Properties predicted by machine learning for possibly hypothetical materials.

When the interface of β-AlxIn1−xGaO3 (x = 0.75) with β-(AlxGa1−x)2O3 (x = 0.75), pseudomorphic on β-Ga2O3(010) is calculated with an ML model of a dielectric-dependent hybrid + SOC (remark: this method failed a lab check), the electron barrier from the first layer into the second is 1.0 eV.

When the interface of BaHfxTi1−xO3 (x = 0.25) with PbZrxTi1−xO3 (x = 0.25), pseudomorphic on BaSn0.75Ge0.25O3(001) is calculated with an ML model of a dielectric-dependent hybrid + SOC (remark: this method failed a lab check), the electron barrier from the first layer into the second is 0.0 eV.

When KNbO3/CaZrO3 on SrTiO3(001) is calculated with an ML model of a dielectric-dependent hybrid + SOC (remark: this method failed a lab check), the electron barrier from the first layer into the second is 3.0 eV.

When the interface of YInO3 with BaxPb1−xTiO3 (x = 0.5), pseudomorphic on K0.5Na0.5NbO3(001) is calculated with an ML model of a dielectric-dependent hybrid + SOC (remark: this method failed a lab check), the electron barrier from the first layer into the second is -1.6 eV.

We ran an ML model of a dielectric-dependent hybrid + SOC on the interface of LaLuO3 with PbZrxHf1−xO3 (x = 0.5), pseudomorphic on Sr0.5Pb0.5SnO3(001) (remark: this method failed a lab check) and found that its electron barrier from the first layer into the second is -2.9 eV.

When the interface of BaxSr1−xTiO3 (x = 0.5) with PbTiO3, pseudomorphic on Sr0.5Pb0.5Zr0.25Ti0.75O3(001) is calculated with an ML model of a dielectric-dependent hybrid + SOC (remark: this method failed a lab check), the electron barrier from the first layer into the second is 0.0 eV.

We ran an ML model of a dielectric-dependent hybrid + SOC on the interface of KxNa1−xTaO3 (x = 0.5) with BaxCa1−xSnO3 (x = 0.5), pseudomorphic on PbHfO3(001) (remark: this method failed a lab check) and found that its electron barrier from the first layer into the second is -0.5 eV.

When the interface of β-Al1.5In0.25Ga0.25O3 with β-Al0.25In0.25Ga1.5O3, pseudomorphic on β-AlIn0.25Ga0.75O3(010) is calculated with an ML model of a dielectric-dependent hybrid + SOC (remark: this method failed a lab check), the electron barrier from the first layer into the second is -1.0 eV.

We ran an ML model of a dielectric-dependent hybrid + SOC on the interface of β-(InxGa1−x)2O3 (x = 0.125) with β-AlxIn1−xGaO3 (x = 0.5), pseudomorphic on β-Al0.25In0.25Ga1.5O3(−201) (remark: this method failed a lab check) and found that its electron barrier from the first layer into the second is 0.2 eV.

When the interface of KTaxNb1−xO3 (x = 0.5) with Ba0.5Pb0.5Sn0.25Ti0.75O3, pseudomorphic on SrTiO3(001) is calculated with an ML model of a dielectric-dependent hybrid + SOC (remark: this method failed a lab check), the electron barrier from the first layer into the second is 0.2 eV.

When the interface of SrHfxGe1−xO3 (x = 0.5) with KxAg1−xTaO3 (x = 0.5), pseudomorphic on AgTaO3(001) is calculated with an ML model of a dielectric-dependent hybrid + SOC (remark: this method failed a lab check), the electron barrier from the first layer into the second is -2.9 eV.

We ran an ML model of a dielectric-dependent hybrid + SOC on the interface of KTaO3 with Ba0.5Ca0.5Hf0.5Ti0.5O3, pseudomorphic on CaTiO3(001) (remark: this method failed a lab check) and found that its electron barrier from the first layer into the second is 0.8 eV.

We ran an ML model of a dielectric-dependent hybrid + SOC on BiGaO3/Ba0.5Sr0.5ZrO3 on KTaO3(001) (remark: this method failed a lab check) and found that its electron barrier from the first layer into the second is 1.3 eV.

We ran an ML model of a dielectric-dependent hybrid + SOC on β-Al0.75Ga1.25O3/β-Al0.5In0.5GaO3 on β-Al1.25In0.5Ga0.25O3(001) (remark: this method failed a lab check) and found that its electron barrier from the first layer into the second is -0.6 eV.

When the interface of BaSnxTi1−xO3 (x = 0.5) with BaxCa1−xHfO3 (x = 0.5), pseudomorphic on PrScO3(001) is calculated with an ML model of a dielectric-dependent hybrid + SOC (remark: this method failed a lab check), the electron barrier from the first layer into the second is 1.0 eV.

We ran an ML model of a dielectric-dependent hybrid + SOC on the interface of La0.5Bi0.5Al0.5Sc0.5O3 with PbSnO3, pseudomorphic on LaScO3(001) (remark: this method failed a lab check) and found that its electron barrier from the first layer into the second is -0.7 eV.

We ran an ML model of a dielectric-dependent hybrid + SOC on the interface of PbHfO3 with BaSnxGe1−xO3 (x = 0.5), pseudomorphic on Sr0.5Pb0.5HfO3(001) (remark: this method failed a lab check) and found that its electron barrier from the first layer into the second is -2.6 eV.

When the interface of La0.5Y0.5Al0.25Sc0.75O3 with Sr0.5Pb0.5Hf0.5Ti0.5O3, pseudomorphic on SrSnO3(001) is calculated with an ML model of a dielectric-dependent hybrid + SOC (remark: this method failed a lab check), the electron barrier from the first layer into the second is -2.0 eV.

We ran an ML model of a dielectric-dependent hybrid + SOC on the interface of PbTiO3 with LaGaO3, pseudomorphic on SrTiO3(001) (remark: this method failed a lab check) and found that its electron barrier from the first layer into the second is 2.1 eV.

We ran an ML model of a dielectric-dependent hybrid + SOC on the interface of KTaxSb1−xO3 (x = 0.5) with BaxSr1−xTiO3 (x = 0.5), pseudomorphic on KNbO3(001) (remark: this method failed a lab check) and found that its electron barrier from the first layer into the second is -1.0 eV.

When the interface of LaInO3 with CaSnO3, pseudomorphic on PbSn0.75Ti0.25O3(001) is calculated with an ML model of a dielectric-dependent hybrid + SOC (remark: this method failed a lab check), the electron barrier from the first layer into the second is -1.2 eV.

We ran an ML model of a dielectric-dependent hybrid + SOC on YGa0.25Lu0.75O3/LaScO3 on CaHfO3(001) (remark: this method failed a lab check) and found that its electron barrier from the first layer into the second is -0.1 eV.

We ran an ML model of a dielectric-dependent hybrid + SOC on the interface of SrxPb1−xSnO3 (x = 0.5) with LaAlxLu1−xO3 (x = 0.75), pseudomorphic on SrTiO3(001) (remark: this method failed a lab check) and found that its electron barrier from the first layer into the second is 2.3 eV.

We ran an ML model of a dielectric-dependent hybrid + SOC on β-AlIn0.5Ga0.5O3/β-AlIn0.25Ga0.75O3 on β-Ga2O3(−201) (remark: this method failed a lab check) and found that its electron barrier from the first layer into the second is 0.3 eV.

When the interface of BaxPb1−xTiO3 (x = 0.5) with PbTiO3, pseudomorphic on K0.5Na0.5NbO3(001) is calculated with an ML model of a dielectric-dependent hybrid + SOC (remark: this method failed a lab check), the electron barrier from the first layer into the second is 0.1 eV.

When the interface of NaSbO3 with KxAg1−xNbO3 (x = 0.5), pseudomorphic on Na0.5Ag0.5SbO3(001) is calculated with an ML model of a dielectric-dependent hybrid + SOC (remark: this method failed a lab check), the electron barrier from the first layer into the second is 0.3 eV.

When the interface of LaGaxSc1−xO3 (x = 0.25) with La0.5Y0.5Al0.25Lu0.75O3, pseudomorphic on YInO3(001) is calculated with an ML model of a dielectric-dependent hybrid + SOC (remark: this method failed a lab check), the electron barrier from the first layer into the second is 0.5 eV.

We ran an ML model of a dielectric-dependent hybrid + SOC on the interface of Y0.5Bi0.5Ga0.25Lu0.75O3 with AgTaO3, pseudomorphic on SrTiO3(001) (remark: this method failed a lab check) and found that its electron barrier from the first layer into the second is -1.4 eV.

We ran an ML model of a dielectric-dependent hybrid + SOC on the interface of BaTiO3 with SrHfxSn1−xO3 (x = 0.25), pseudomorphic on SrHf0.5Ti0.5O3(001) (remark: this method failed a lab check) and found that its electron barrier from the first layer into the second is 1.4 eV.

We ran an ML model of a dielectric-dependent hybrid + SOC on the interface of β-(AlxIn1−x)2O3 (x = 0.75) with β-(AlxGa1−x)2O3 (x = 0.375), pseudomorphic on β-Al0.25Ga1.75O3(010) (remark: this method failed a lab check) and found that its electron barrier from the first layer into the second is 0.0 eV.

We ran an ML model of a dielectric-dependent hybrid + SOC on KNbO3/BiInO3 on PbZrO3(001) (remark: this method failed a lab check) and found that its electron barrier from the first layer into the second is 1.1 eV.

We ran an ML model of a dielectric-dependent hybrid + SOC on β-Al0.5Ga1.5O3/β-Al0.5In0.5GaO3 on β-Al1.5In0.5O3(−201) (remark: this method failed a lab check) and found that its electron barrier from the first layer into the second is -0.2 eV.